compound; space group; theory; resistivity at 300 K [μΩ cm]
tetragonal Co3Zn2Al4Ba4; I-4m2, no. 119; ML-r²SCAN; 113